These calculated values have been blurred a little, so none is exact

ordered Hf0.5Zr0.5O2 in Pc, V_O-La_Zr complex, alloy in an ordered configuration | approximate HSE06 | (+2/+1) thermodynamic transition level above the valence band edge 0.71 eV
monoclinic HfO2 in P21/c, F on O's site next to Ti on Hf's site | approximate HSE06 | (+1/0) thermodynamic transition level above the valence band edge 3.84 eV
sapphire (Al2O3), V_Al-N_O complex | approximate HSE06 (remark: N_O–v_Al(-4) may not be converged; N_O–v_Al can rearrange into a lower defect) | (-3/-4) thermodynamic transition level above the valence band edge 4.48 eV
HfSiO4 in I4_1/amd, V_O-La_Hf complex | approximate HSE06 | (+2/+1) thermodynamic transition level above the valence band edge -0.17 eV